# A fitted model's guesses for known or invented materials

| Compound | Symmetry | Theory | Largest spin magnetic moment in an atom-centered sphere [μ_B] |
|---|---|---|---|
| Mn4ScP2 | P42/mnm, no. 136 | ML-DFT-r2SCAN | 2.91 |